Rough figures, taken from calculations and perturbed at random

Task: estimate the approximate HSE06 result for the Y_Hf-Zr_Hf pair in polar orthorhombic HfO2 (remark: the host may rearrange around Y_Hf(+1)).
Answer: binding energy (positive if they attract) (Y_Hf(+1) + Zr_Hf(0) → Y_Hf–Zr_Hf(+1)) -0.18 eV

Task: estimate the approximate HSE06 result for Al on Ga's site next to Mg on Ga's site in beta-Ga2O3 (C2/m).
Answer: binding energy with pair and constituents neutral -0.11 eV

Q: What does approximate HSE06 give for the first-neighbour pair formed by Ge substituting for Zr and a single Ge atom replacing Zr in monoclinic ZrO2?
A: The binding energy of the pair in charge state -4 is -0.88 eV.

Q: What does approximate HSE06 give for a chlorine atom occupying an oxygen site paired with zirconium replacing an aluminum atom in sapphire (Al2O3)?
A: The binding energy (positive if they attract) (between neutral defects) is 2.12 eV.

Task: estimate the approximate HSE06 result for the O_C-Ti_Si pair in 4H-SiC.
Answer: binding energy (positive if they attract) (O_C(0) + Ti_Si(0) → O_C–Ti_Si(0)) 1.66 eV

Task: estimate the approximate HSE06 result for Te substituting for Si beside B on the Si site in diamond cubic Si.
Answer: binding energy for B_Si(-1) + Te_Si(+1) → B_Si–Te_Si(0) 0.3 eV

Task: estimate the approximate HSE06 result for F substituting for O directly beside a single B atom replacing Mg in MgO (Fm-3m) (remark: B_Mg–F_O can rearrange into a lower defect).
Answer: binding energy of the pair in charge state 0 1.15 eV

Q: What does approximate HSE06 give for Mg at a site normally held by Al and Li substituting for Al side by side in wurtzite AlN?
A: The binding energy (positive if they attract) (Li_Al(+1) + Mg_Al(0) → Li_Al–Mg_Al(+1)) is 0.17 eV.

Task: estimate the approximate HSE06 result for a F_i interstitial beside Ga at a Ge site in diamond-cubic Ge (Fd-3m).
Answer: binding energy (positive if they attract) (between neutral defects) 0.91 eV

Q: What does approximate HSE06 give for the first-neighbour pair formed by the F_i defect and a single P atom replacing N in wurtzite GaN (remark: F_i can rearrange into a lower defect)?
A: The pair binding energy for a Fermi level at the valence band's top is 3.37 eV.

Q: What does approximate HSE06 give for the Mg-on-In substitution with one F atom in place of a host O atom as its nearest neighbour in bixbyite In2O3?
A: The binding energy of the complex formed via F_O(+1) + Mg_In(0) → F_O–Mg_In(+1) is 0.22 eV.

Q: What does approximate HSE06 give for S on the C site beside Be in place of one C atom in diamond (C)?
A: The pair binding energy at total charge -1 is 3.57 eV.

Q: What does approximate HSE06 give for substitutional zinc on the gallium sublattice beside substitutional silicon on the gallium sublattice in CuAu-I ordered InGaAs2 (P-4m2) (an ordered alloy)?
A: The complex binding energy, Si_Ga(+1) + Zn_Ga(-1) → Si_Ga–Zn_Ga(0) is 0.61 eV.

Task: estimate the approximate HSE06 result for the oxygen vacancy beside yttrium on the zirconium site in HfZrO4 (Pc) (an ordered alloy).
Answer: binding energy (positive if they attract) (Fermi level at mid-gap) 0.7 eV

Task: estimate the approximate HSE06 result for S on O's site next to S on O's site in wurtzite ZnO.
Answer: neutral complex dissociation energy -0.01 eV

Q: What does approximate HSE06 give for the Ga_Si-S_O complex in α-quartz SiO2 (P3221)?
A: The binding energy (positive if they attract) (Ga_Si(-1) + S_O(0) → Ga_Si–S_O(-1)) is 0.7 eV.